Q: What does ML-r2SCAN+rVV10 with HSE06 band edges give for TiN(001) on ScN(001)?
A: The barrier height Φ<sub>Bn</sub> is -0.39 eV.

Q: What does ML-r2SCAN+rVV10 give for RbSnLiCl4 [P21/m]?
A: The enthalpy of formation is -1.77 eV atom⁻¹.